Machine-learning estimates, not calculations

* FeAl3Si2(100) [Pbcn]/Na(110) [Im-3m] interface: ML-estimated r2SCAN+rVV10 work per unit area to separate the interface into two free surfaces 1.1 J/m2
* P21/m TaSe3(001) on Fd-3m NdMg2(110): ML-estimated r2SCAN+rVV10 work per unit area to separate the interface into two free surfaces 1.9 J/m2
* CuAl2(110) [I4/mcm]/KCl(110) [Fm-3m] interface: ML-estimated r2SCAN+rVV10 (remark: this method failed a lab check: work of separation) work per unit area to separate the interface into two free surfaces 0.4 J/m2
* C2/c ZrMo2O8(001) on Pm-3m SrTiO3(100): ML-estimated r2SCAN+rVV10 work per unit area to separate the interface into two free surfaces 1.1 J/m2
* YSi2(11-20) [P6/mmm]/Ba2ZrS4(110) [I4/mmm] interface: ML-estimated r2SCAN+rVV10 (remark: this method failed a lab check: work of separation) work per unit area to separate the interface into two free surfaces 0.7 J/m2
* CsS(010) [Immm]/Se(10-10) [P3121] interface: ML-estimated r2SCAN+rVV10 work per unit area to separate the interface into two free surfaces 0.3 J/m2
* YFeO3(100) [Pnma]/ZnS(110) [F-43m] interface: ML-estimated r2SCAN+rVV10 work per unit area to separate the interface into two free surfaces 1.2 J/m2
* FeRh(100) [Pm-3m]/BaSnO3(100) [Pm-3m] interface: ML-estimated r2SCAN+rVV10 (remark: this method failed a lab check: work of separation) work per unit area to separate the interface into two free surfaces 3.3 J/m2
* Fm-3m NbC(100) on Fm-3m Ni(100): ML-estimated r2SCAN+rVV10 work per unit area to separate the interface into two free surfaces 3.2 J/m2
* NdAlO3(10-14) [R-3c]/ZnTe(110) [F-43m] interface: ML-estimated r2SCAN+rVV10 work per unit area to separate the interface into two free surfaces 0.6 J/m2
* NbIr(101) [P4/mmm]/CuBSe2(101) [I-42d] interface: ML-estimated r2SCAN+rVV10 (remark: this method failed a lab check: work of separation) work per unit area to separate the interface into two free surfaces 2.3 J/m2
* AgCoO2(0001) [P63/mmc]/CuAlSe2(103) [I-42d] interface: ML-estimated r2SCAN+rVV10 work per unit area to separate the interface into two free surfaces 1.7 J/m2
* Pm-3m NdHg(111) on P-6m2 MoP(0001): ML-estimated r2SCAN+rVV10 work per unit area to separate the interface into two free surfaces 3.3 J/m2
* YCu5(10-10) [P6/mmm]/MoO2(10-1) [P21/c] interface: ML-estimated r2SCAN+rVV10 work per unit area to separate the interface into two free surfaces 2.7 J/m2
* Fm-3m Pb(100) on P2/c InNbO4(010): ML-estimated r2SCAN+rVV10 (remark: this method failed a lab check: work of separation) work per unit area to separate the interface into two free surfaces 0.6 J/m2
* Fe3Al2Si4(001) [Cmcm]/Cu(110) [Fm-3m] interface: ML-estimated r2SCAN+rVV10 work per unit area to separate the interface into two free surfaces 3.2 J/m2
* Cu(100) [Fm-3m]/Fe(110) [Im-3m] interface: ML-estimated r2SCAN+rVV10 work per unit area to separate the interface into two free surfaces 3.6 J/m2
* P63/mmc Sm(0001) on I4/mmm TiGa3(001): ML-estimated r2SCAN+rVV10 work per unit area to separate the interface into two free surfaces 2.8 J/m2
* Pm-3m TaIr3(100) on I4/mcm Ir3Si(101): ML-estimated r2SCAN+rVV10 work per unit area to separate the interface into two free surfaces 5.9 J/m2
* Ag(111) [Fm-3m]/MnIr(101) [P4/mmm] interface: ML-estimated r2SCAN+rVV10 work per unit area to separate the interface into two free surfaces 2.7 J/m2
* NbTe4(100) [P4/mcc]/Mo(110) [Im-3m] interface: ML-estimated r2SCAN+rVV10 work per unit area to separate the interface into two free surfaces 2.1 J/m2
* Ru4Si3(001) [Pnma]/NdPO4(010) [P21/c] interface: ML-estimated r2SCAN+rVV10 (remark: this method failed a lab check: work of separation) work per unit area to separate the interface into two free surfaces 0.9 J/m2
* Hf(10-10) [P63/mmc]/Ru(10-10) [P63/mmc] interface: ML-estimated r2SCAN+rVV10 work per unit area to separate the interface into two free surfaces 5.6 J/m2
* Na(100) [Im-3m]/Zr2Si(211) [I4/mcm] interface: ML-estimated r2SCAN+rVV10 work per unit area to separate the interface into two free surfaces 1.1 J/m2
* LaOBr(001) [P4/nmm]/Ba3As2O8(0001) [R-3m] interface: ML-estimated r2SCAN+rVV10 work per unit area to separate the interface into two free surfaces 0.2 J/m2
* Al(100) [Fm-3m]/Tc(0001) [P63/mmc] interface: ML-estimated r2SCAN+rVV10 work per unit area to separate the interface into two free surfaces 4.2 J/m2
* Fm-3m Co2MnSi(111) on Pm-3m AuZn(111): ML-estimated r2SCAN+rVV10 work per unit area to separate the interface into two free surfaces 3.2 J/m2
* Fe2B(001) [I4/mcm]/Th(100) [Fm-3m] interface: ML-estimated r2SCAN+rVV10 work per unit area to separate the interface into two free surfaces 4.4 J/m2
* P-6m2 MoC(10-10) on I4/mcm Ni2B(101): ML-estimated r2SCAN+rVV10 work per unit area to separate the interface into two free surfaces 4.5 J/m2
* LaZn(111) [Pm-3m]/PdSb2(111) [Pa-3] interface: ML-estimated r2SCAN+rVV10 work per unit area to separate the interface into two free surfaces 2.9 J/m2
* HgPo(100) [Fm-3m]/Bi2Te3(0001) [R-3m] interface: ML-estimated r2SCAN+rVV10 (remark: this method failed a lab check: work of separation) work per unit area to separate the interface into two free surfaces 0.3 J/m2
* Fd-3m Pd13Te3(100) on Pnnm NiSb2(101): ML-estimated r2SCAN+rVV10 work per unit area to separate the interface into two free surfaces 2.3 J/m2